Properties predicted by machine learning for possibly hypothetical materials

With ML-PBEsol, we obtain for the (100) surface of SrTi6Sb (Pm-3, No. 200) a surface energy γ of 1.29 J/m2.